Estimates, from a fitted model

# ML-estimated bandgap [electronvolts]; ML-estimated melting point [K]
RbLaGeO4 is 5.46, 1686
Mg0.94Zn0.06O (P63mc) is 7.18, 2470
Cd2.4Ge2Hg0.6Na2S8 is 2.77, 1003
HgAl4As4Se is 1.86, 1512
Bi2Te0.42Se2.58 is 0.29, 961
Zn2CrTeO7 is 2.70, 1470
CsCd0.85Fe0.15Cl3 (cesium cadmium iron chloride) is 3.42, 808
Ce0.29Nd0.71O1.9 (cerium neodymium oxide) is 3.04, 2469
Li2MgGe is 0.88, 1178
Bi3Se3I5Br2 is 1.32, 665
Li6PIO5 is 6.40, 1293
La3Al0.05Fe0.95O6 (lanthanum aluminum iron oxide) is 3.19, 2109
CsHg2AlSe4 (cesium mercury aluminum selenide) (F-43m, cubic) is 2.00, 988
KTbGeSe4 is 2.19, 1171
BaBAs0.25V0.75O5 is 3.00, 1385
cupric iodide is 1.48, 649
Cu0.4Ba1.6Ga6O11 is 3.59, 1815
Sr3Cu2Lu1.96La0.04O5Te2 is 2.55, 1853
Be2GeSi0.4Sn0.6As4 is 1.31, 1350
SnMgSe1.98S0.02 is 1.34, 1149
K0.92Rb0.08Zn2BBr2O3 is 5.98, 1026
NaP5S8 is 2.65, 629
AgIn2SbS2 is 0.94, 1022
H0.02Li0.98Ge2N3 is 3.98, 1567
HoNaO6Te2 is 3.84, 1206
LaBiO3 is 2.70, 1631
SrHgGeO4 is 3.30, 1405
CsYS2 (cesium yttrium sulfide) is 3.89, 1880
Sr2SmTaO6 (strontium samarium tantalum oxide) is 4.44, 2703
Sc0.8KIn0.2Se2 (scandium potassium indium selenide) is 2.08, 1394
Ca2Sb2S3O2 is 2.20, 1197
Cu3Sb0.4Sn0.6O4 is 1.30, 1265